Surrogate-model predictions

Compound; Symmetry; System; Method; Result
wurtzite GaN; -; N-site S paired with a F interstitial defect; surrogate HSE; binding energy (positive if they attract) (between neutral defects) 3.19 eV
C; Fd-3m; vacancy of C next to interstitial N; surrogate HSE; binding energy (positive if they attract) (between neutral defects) 6.55 eV
InGaZnO4; P2/m; Al on Ga's site next to Ga on In's site, an ordered alloy; estimated HSE; binding energy (positive if they attract) (between neutral defects) -0.01 eV
rock-salt MgO; -; Mg-site Al paired with a Fe interstitial defect; estimated HSE; binding energy (positive if they attract) (Al_Mg(+1) + Fe_i(0) + 2 e⁻ → Al_Mg–Fe_i(-1)) 0.43 eV